Properties predicted by machine learning for possibly hypothetical materials:

Compound	Method	Schottky barrier to the conduction band [eV]
CaO(110) with a Tl(0001) overlayer	ML-r2SCAN+rVV10 with HSE06 band edges	2.03
BeAl$_{2}$O$_{4}$(101) with a Pt$_{3}$Sn(111) overlayer	ML-r2SCAN+rVV10 with HSE06 band edges	5.13
Y$_{2}$Si$_{2}$O$_{7}$(111) with a Cr(110) overlayer	ML-r2SCAN+rVV10 with HSE06 band edges	1.94
YAlO$_{3}$(001) with a Ni(001) overlayer	ML-r2SCAN+rVV10 with HSE06 band edges	3.47
LaInO$_{3}$(100) with a Rh(001) overlayer	ML-r2SCAN+rVV10 with HSE06 band edges	1.72
KTaO$_{3}$(110) with a Tl(0001) overlayer	ML-r2SCAN+rVV10 with HSE06 band edges	-0.53
Pt3Sn(111) on KBr(110) (rock salt structure)	ML-r2SCAN+rVV10 with HSE06 band edges	2.93
Cu3Au(111) on PbWO4(101) (scheelite structure)	ML-r2SCAN+rVV10 with HSE06 band edges	2.07
MgSiN$_{2}$(100) with an Ag(111) overlayer	ML-r2SCAN+rVV10 with HSE06 band edges	3.44
α-cristobalite-structured SiO$_{2}$(101) with a Pt(111) overlayer	ML-r2SCAN+rVV10 with HSE06 band edges	4.67
CaZrO$_{3}$(001) with a Tl(0001) overlayer	ML-r2SCAN+rVV10 with HSE06 band edges	1.81
MgCO$_{3}$(10−14) with a Pb(001) overlayer	ML-r2SCAN+rVV10 with HSE06 band edges	2.44
MgO(001) with a Sr(111) overlayer	ML-r2SCAN+rVV10 with HSE06 band edges	2.13
Rh(001) on LiYF4(112) (scheelite structure)	ML-r2SCAN+rVV10 with HSE06 band edges	4.52
Cu(001) on BaWO4(001) (scheelite structure)	ML-r2SCAN+rVV10 with HSE06 band edges	1.86
Li$_{3}$PO$_{4}$(110) with a Zr(0001) overlayer	ML-r2SCAN+rVV10 with HSE06 band edges	3.37
Mg-terminated KMgF$_{3}$(001) with a Cu(111) overlayer	ML-r2SCAN+rVV10 with HSE06 band edges	4.87
Cu(001) on Ga2O3(01−12) (corundum structure)	ML-r2SCAN+rVV10 with HSE06 band edges	1.34
Sb(0001) on ZrO2(−111) (baddeleyite structure)	ML-r2SCAN+rVV10 with HSE06 band edges	1.68
diamond-structured C(110) with a Sn(100) overlayer	ML-r2SCAN+rVV10 with HSE06 band edges	4.15
CeO$_{2}$(110) with a Pt(001) overlayer	ML-r2SCAN+rVV10 with HSE06 band edges	1.08
Zr(0001) on Hf-ended SrHfO3(010) (orthorhombic perovskite structure)	ML-r2SCAN+rVV10 with HSE06 band edges	1.47
NaCl(001) with an Al(001) overlayer	ML-r2SCAN+rVV10 with HSE06 band edges	3.25
LaInO$_{3}$(100) with a Li(110) overlayer	ML-r2SCAN+rVV10 with HSE06 band edges	0.61